Estimates only: a machine-learned model predicted what each named method would give, and no value below is a calculation or measurement. Some random noise has been added.

For interstitial C at the Si(001) face beneath a layer of Tl (remark: an idealized interface), the energy of segregation (dopant at the optimal interface site minus dopant in the semiconductor) at the surrogate r2SCAN level of theory is -2.40 eV.
The surrogate r2SCAN result for the bulk-to-interface segregation energy of substitutional Mg in the interfacial region of Zr3Cu4Si2/Si(110) (remark: an idealized interface) is about -2.82 eV.
This section concerns Bi on the Si sublattice sitting between the amorphous Al0.5Ca0.5O0.91N0.23 film and the Si3Ge(001) surface (remark: an idealized interface; a learned potential made the glass), whose interfacial dopant segregation energy in surrogate r2SCAN is about -0.82 eV.
With exchange and correlation described by surrogate r2SCAN, the segregation energy (negative when the best interface site is more stable than a site inside the semiconductor) for an extra S atom between lattice sites at the boundary between SiGe(001) and a film of Ni3Si (remark: an idealized interface) is about -3.3 eV.
The short answer is that the surrogate r2SCAN segregation energy (final minus initial energy as the dopant leaves the semiconductor interior for the best interface site) for Te at a site normally held by Si at the boundary between Si(001) and a film of Y3Au2 (remark: an idealized interface) is about -2.97 eV.
For a system consisting of an interstitial vanadium atom at the plane of contact between amorphous ScTaO4 and SiGe(001) (remark: an idealized interface; a learned potential made the glass), the surrogate r2SCAN dopant segregation energy is -2.1 eV.
If surrogate r2SCAN is used for the W_i defect where V3Ge meets Si(110) (remark: an idealized interface), the resulting bulk-to-interface transfer energy (dopant energy at the best interface site minus that in the semiconductor) is -3.33 eV.
The surrogate r2SCAN prediction for the energy of segregation (dopant at the optimal interface site minus dopant in the semiconductor) of a single Sc interstitial at the buried interface of ZrW2-covered Si(111) (remark: an idealized interface) is -1.5 eV.
Modelling an interstitial Na atom at the Si(001) face beneath a layer of MgIn (remark: an idealized interface) with surrogate r2SCAN, one finds that the segregation energy (negative when the best interface site is more stable than a site inside the semiconductor) is -1.33 eV.
The segregation energy per dopant atom for the Zn_Si substitutional defect at the interface between Mo3Ge and Si(111) (remark: an idealized interface), according to surrogate r2SCAN, is about -1.9 eV.
Evaluating the best-site segregation energy (interface minus semiconductor interior) for the CuS2/Si(001) heterointerface hosting substitutional Ga (remark: an idealized interface) with surrogate r2SCAN gives -0.95 eV.
For reference, the surrogate r2SCAN best-site segregation energy (interface minus semiconductor interior) for substitutional Mg located at the Si(110)/Cd boundary (remark: an idealized interface) is -1.57 eV.
If you need the solute segregation energy (energy with the dopant at its preferred interface site less that with it in the semiconductor) for the YIn3 (relaxed from COD 1539399)/Si(001) heterointerface hosting substitutional C on the Si site (remark: an idealized interface), surrogate r2SCAN gives about -0.4 eV.
Checked the surrogate r2SCAN best-site segregation energy (interface minus semiconductor interior) for the W interstitial at the Si(001) face beneath a layer of ZrGe (FeB type) (remark: an idealized interface) and got about -2.6 eV.
